{"formula": "orthorhombic Sm₂BiRh₂S", "sg": "Pnma, No. 62", "case": "(001)-oriented surface", "xc": "ML-r²SCAN", "surface formation energy [J/m2]": 0.91}
{"formula": "tetragonal GeTl₂", "sg": "I4/mcm, No. 140", "case": "(110)-oriented surface", "xc": "ML-r²SCAN", "work function [eV]": 3.71}
{"formula": "trigonal MgCuO₂", "sg": "P3m1, No. 156", "case": "oxygen interstitial (Oᵢ)", "xc": "ML-HSE", "remark": "further charges may be stable", "(+/0) charge transition level above the VBM [eV]": 0.43}
{"formula": "orthorhombic Y₂In₃N₅", "sg": "Cmc2₁, No. 36", "xc": "ML-HSE06+D3", "predicted band gap Eg [eV]": 1.71}
{"formula": "triclinic HfGe₈Si₃S₂₄", "sg": "P1, No. 1", "xc": "ML-HSE", "predicted band gap Eg [eV]": 3.02}
{"formula": "crystalline Hf₃Ta gate on a-Al₂O₃", "xc": "ML-r²SCAN", "remark": "a learned potential made the glass; this method failed a lab check", "effective workfunction Φ_eff [eV]": 3.67}
{"formula": "orthorhombic Li₄La₃Ni₄", "sg": "Fmmm, No. 69", "xc": "ML-r²SCAN", "predicted band gap Eg [eV]": 0.00}
{"formula": "rhombohedral Zr₃Ni₈In", "sg": "R3m, No. 160", "xc": "ML-r²SCAN", "G [GPa]": 75}
{"formula": "NiW gate on a-ZrO₂", "xc": "ML-r²SCAN", "remark": "a learned potential made the glass; this method failed a lab check", "effective workfunction Φ_eff [eV]": 4.20}
{"formula": "tetragonal NaLiThSe₃", "sg": "P4₂/mbc, No. 135", "xc": "ML-r²SCAN+rVV10", "hole eff. mass [m0]": 1.58}
{"formula": "tetragonal GdAl₂O₄I", "sg": "P4/mmm, No. 123", "case": "(102)-oriented surface, from the bulk band edges", "xc": "ML-HSE", "ionisation energy [eV]": 6.27}
{"formula": "CdIn4As4S", "sg": "R3m", "case": "neutral Cd vacancy, Cd-rich", "xc": "ML-r²SCAN", "formation energy [eV]": 2.52}